Estimates, from a fitted model

# ML-estimated static dielectric constant; ML-estimated total thermal conductivity [W/mK]; ML-estimated bandgap [eV]; ML-estimated volume per atom [Å³]; ML-estimated Vickers hardness [HV]
BaAl2Bi2O7 | 14.0 1.6 3.6 16.7 501
Na1.4Ag0.6MoO4 | 8.4 1.4 3.4 14.0 258
Li2PdBr4 | 6.7 1.2 1.9 26 105
LaTiVO6 | 21.5 2.7 2.9 13.0 563
Ba1.64Sr0.36YNbCe0.016O6.032 | 41.4 2.4 3.8 14.9 745
TbFeS3 | 20.7 1.7 0.78 19.2 349
AlNi2F7 | 5.1 4.5 5.7 11.0 469
EuHS | 11.2 2.9 1.9 18.8 281
Sr3Ta2ZnO9 | 32.2 2.3 4.5 12.9 969
PrScSe3 | 21.5 1.2 1.3 25 275
Tl3AsTe3 | 30.8 0.37 0.80 33 59
YbH6BrO4 (space group C2/c, #15) | 7.2 2.5 3.9 10.7 253
LaSc(SbSe4)2 | 25.0 0.9 0.9 26 168
PtBr | 8.3 9 1.2 23 102
YbTaIrO6 (space group Pnma) | 20.3 3.9 1.9 11.9 1046
Na1.35Ag0.65CrO4 (space group Fd-3m, #227) | 8.3 1.3 1.9 14.1 264
Ba2Ce0.018Eu0.6Dy0.4NbO6.04 | 38.9 2.5 3.5 15.3 805
LiBrO3 | 6.6 1.4 5.7 13.3 261
Ba3Nb2CuO9 | 35.0 2.2 2.5 13.6 927
RbCa0.3Zn0.7F3 | 8.6 2.3 8.2 15.1 224
BaIn2Ge2CO10 | 10.4 1.9 4.0 13.3 472
Ce3Nb3Ge3W2O22 | 25.3 2.2 2.2 13.0 826
CaDy2O4 | 20.7 2.1 5.4 14.0 713